Machine-learning estimates, not calculations

formula  space group  system  method  remark  result
wurtzite ZnO  P63mc  complex of a strontium atom occupying a zinc site and tantalum at a zinc site  ML-estimated HSE06  shallow levels aren't counted  transition level above valence band (+3/+2) 1.77 eV
bulk hexagonal BN  -  Hf occupying one B site in the first coordination shell of substitutional Ta on the B site  ML-estimated HSE06  shallow levels aren't counted  (+3/+2) level measured from the valence band maximum 1.33 eV
beta-Si3N4  P63/m  Se_N-H_i complex  ML-estimated HSE06  shallow levels aren't counted  transition level for 0/-2 relative to the VBM 5.36 eV
ferroelectric orthorhombic HfO2  -  Lu substituting for Hf next to Lu on the Hf site  ML-predicted HSE06  shallow levels aren't counted  0/-2 charge-state transition energy above the VBM 1.01 eV
MgO  Fm-3m  F interstitial and a single Cr interstitial side by side  surrogate HSE06  shallow levels aren't counted  thermodynamic charge transition level (+3/+2) from the valence band 0.04 eV
anatase TiO2  -  Cl-on-O substitution paired with a vacancy on the Ti sublattice at nearest-neighbour distance  ML-HSE06  shallow levels aren't counted  -1/-3 thermodynamic level (from VBM) 1.94 eV
baddeleyite (ZrO2)  -  nearest-neighbor pair of an I_O substitution and germanium replacing a zirconium atom  ML-estimated HSE06  shallow levels aren't counted  position of the +1/-1 level above the VBM 3.72 eV
wurtzite AlN  -  one Zr atom in place of a host Al atom adjacent to Cd on the Al sublattice  ML-HSE06  shallow levels aren't counted  0/-1 thermodynamic level (from VBM) 5.04 eV
SiGe, ordered as zinc blende (the real alloy is random)  -  S substituting for Si immediately neighbouring the O_i defect  ML-predicted HSE06  shallow levels aren't counted  position of the +1/0 level above the VBM 0.59 eV
β-Ga2O3  C2/m  Be on Ga's site next to interstitial Ni  ML-HSE06  shallow levels aren't counted  +2/+1 level, VBM-referenced 0.21 eV
θ-Al2O3  C2/m  Y-on-Al substitution in the first coordination shell of the S_O substitutional defect  estimated HSE06  shallow levels aren't counted  ε(+5/+4) above the valence band maximum 0.01 eV
bulk 2H-MoS2  -  Mg_Mo-Si_Mo complex  ML-predicted HSE06  shallow levels aren't counted  transition level above valence band (-2/-3) 1.22 eV
cubic diamond (C)  -  complex of substitutional P on the C sublattice and a Cu atom at an interstitial site  estimated HSE06  shallow levels aren't counted  thermodynamic charge transition level (+1/0) from the valence band 2.77 eV
wurtzite BeO  P63mc  F_O-K_Be complex  estimated HSE06  shallow levels aren't counted  ε(+2/+1) − E_V 0.66 eV
HfZrO4  Pc  Li occupying one Zr site and the Hf vacancy side by side, an ordered alloy  estimated HSE06  shallow levels aren't counted  transition level above valence band (-4/-5) 2.28 eV
4H-SiC  -  Ge_C-Sc_Si complex  ML-predicted HSE06  shallow levels aren't counted  transition level for +3/+2 relative to the VBM 0.14 eV
α-quartz SiO2  -  Li on Si's site next to P on Si's site  estimated HSE06  shallow levels aren't counted  +1/0 thermodynamic level (from VBM) 1.4 eV
bixbyite In2O3  -  substitutional Hf on the In sublattice next to S in place of one O atom  ML-estimated HSE06  shallow levels aren't counted  transition level above valence band (+7/+5) 0.52 eV
rhombohedral LaAlO3  -  first-neighbour pair formed by the Ti-on-La substitution and one O atom in an interstitial position  ML-HSE06  shallow levels aren't counted  transition level above valence band (+3/+2) 0.44 eV
zircon, ZrSiO4  -  C at a site normally held by O as a nearest neighbour of Sr occupying one Zr site  surrogate HSE06  shallow levels aren't counted  ε(0/-1) referenced to the valence band edge 3.59 eV
bulk 2H-WS2  -  nearest-neighbor pair of a Na_i interstitial and a Cl interstitial  surrogate HSE06  shallow levels aren't counted  +1/0 level, VBM-referenced 0.71 eV
hexagonal La2O3  -  complex of Be at an interstitial site and P on the O sublattice at nearest-neighbour separation  ML-HSE06  shallow levels aren't counted  location of ε(+5/+3) above the valence band edge 2.06 eV
silicon  -  Pd on Si's site next to interstitial Cr  estimated HSE06  shallow levels aren't counted  transition level above valence band (+1/0) 0.36 eV
bixbyite Sc2O3  -  interstitial C next to one Re atom in place of a host Sc atom  surrogate HSE06  shallow levels aren't counted  transition level above valence band (+4/+3) 2.05 eV
diamond-cubic Ge  Fd-3m  V_Ge defect in the first coordination shell of Bi substituting for Ge  surrogate HSE06  shallow levels aren't counted  transition level for -1/-2 relative to the VBM 0.42 eV
wurtzite GaN  -  Cu_Ga substitution next to a Na interstitial  surrogate HSE06  shallow levels aren't counted  thermodynamic 0/-1 level above the valence band 1.09 eV
2H-WSe2  -  vacancy on the W sublattice with Sr at a site normally held by W as its nearest neighbour  surrogate HSE06  shallow levels aren't counted  transition level above valence band (0/-1) 0.65 eV
zinc-blende BAs  -  nearest-neighbor pair of Ta on the B site and In at a B site  surrogate HSE06  shallow levels aren't counted  location of ε(+2/+1) above the valence band edge 0.66 eV
cubic Y2O3  Ia-3  nearest-neighbour pair of B on the Y sublattice and B substituting for Y  ML-predicted HSE06  shallow levels aren't counted  ε(0/-2) referenced to the valence band edge 4.66 eV
tetragonal GeO2  -  complex of Nb replacing a Ge atom and a missing Ge atom  ML-HSE06  shallow levels aren't counted  location of ε(-2/-3) above the valence band edge 1.75 eV
zinc-blende GaP  -  Cl on P's site next to a vacancy of P  surrogate HSE06  shallow levels aren't counted  location of ε(+3/+1) above the valence band edge 0.39 eV
zinc-blende GaAs  F-43m  F replacing an As atom paired with S in place of one As atom  surrogate HSE06  shallow levels aren't counted  position of the +1/-1 level above the VBM 1.03 eV